Crystal	Space group	Functional	Bulk modulus [GPa]
Sc$_{3}$Be$_{2}$Si$_{4}$	C2/m, #12	ML-r²SCAN	108
Mg$_{3}$Ti$_{4}$Mn$_{4}$Al$_{2}$N$_{4}$	I4/mmm, #139	ML-r²SCAN	117